Properties predicted by machine learning for known or invented materials (not simulated directly)

Co5Pd in P-62m by ML-r2SCAN+rVV10 => E 237 GPa
In1 Te2 Y2 in No. 71 by ML-DFT-r2SCAN => E 64 GPa
Ce1 Gd4 N5 in No. 87 by ML-DFT-r2SCAN => E 253 GPa
B6 Sc2 Zr1 in No. 191 by ML-DFT-r2SCAN => E 493 GPa
Ba2CsLaSe4 in P2/m by ML-r2SCAN+rVV10 => E 52 GPa
P1 Sr1 in No. 187 by ML-DFT-r2SCAN => E 70 GPa
CaBeP2O7 in Pnma by ML-DFT-r2SCAN => E 121 GPa
Ru3Al2Si3 in P-1 by ML-DFT-r2SCAN => E 306 GPa
Ba2 Ni6 Sb1 Si1 in No. 166 by ML-DFT-r2SCAN => E 87 GPa
ordered YSe₀.₈Te₀.₂ in No. 166 by ML-DFT-r2SCAN => E 87 GPa
Ca3 Ge4 Li3 Nb3 Ta3 in No. 125 by ML-DFT-r2SCAN => E 99 GPa
Co3 La7 Pt3 Sn23 in No. 58 by ML-DFT-r2SCAN => E 107 GPa
Y2Fe4CuSi3 in P-4m2 by ML-DFT-r2SCAN => E 142 GPa
Be1 Na2 S2 in No. 12 by ML-DFT-r2SCAN => E 42.0 GPa
Pt4 Rh3 Ru3 Y1 in No. 8 by ML-DFT (LDA) => E 316 GPa
F6 Fr1 Ga1 Mg1 in No. 74 by ML-r2SCAN+rVV10 => E 101 GPa
Mg1 Mn1 O3 in No. 194 by ML-r2SCAN+U+rVV10 => E 210 GPa
Sc2YC in P-3m1 by ML-r2SCAN+D4 => E 84 GPa
N2 V2 W1 in No. 139 by ML-DFT-r2SCAN => E 443 GPa
Au3 Cu2 Ga12 Ni1 in No. 26 by ML-DFT-r2SCAN => E 87 GPa
Na2 Ni1 O3 in No. 70 by ML-r2SCAN+U => E 190 GPa
Ca1 Fe1 O6 Sr2 in No. 14 by ML-DFT-r2SCAN => E 139 GPa
La5Pr3As8 in R-3m by ML-r2SCAN+rVV10 => E 113 GPa
C5 Ta5 Ti1 in No. 12 by ML-DFT-r2SCAN => E 461 GPa